Values estimated by a neural network for known or invented materials (not simulated directly):

ML-r2SCAN meta-GGA run on Ga5MoIr6 (space group P3) finished: bulk modulus B_0 = 236 GPa